Estimates, from a fitted model

Table. ML-estimated electrical resistivity [μΩ cm].
Cu6Mn7S5: 89
Ti4AlSi3: 52
Ni3Li: 12.5
Sn12Mn2W: 106
Pt3La9Na2: 205
Ta2NbSi3As3: 144
Sr3Zn13Ir4: 48.5
EuB4: 278
Hf4Pd2O: 282
NiLiP: 54
Eu2In3Ir: 109
Rh1.08Ga0.5Si0.5: 56
Pd2Hf4P [Fd-3m, no. 227]: 217
SbP (antimony phosphide): 82
Al6La: 19.7
AuIr2: 15.3
Cu2Zr4O: 154
CeSb3: 91
Tl4Sm3: 92
Co3GdC: 155
Os2Yb: 104
Sn3Ir: 94
LuCo2Si2Ir: 89
PtIn3Ce [I4mm, no. 107]: 42.2
MnCr2Te4: 672
EuGe3Fe: 112
Co0.85Rh0.15P: 84
Ta0.9Nb0.1C0.994 [Fm-3m, no. 225]: 32.2
Ir4Sn13Ce3 [Pm-3n, no. 223]: 103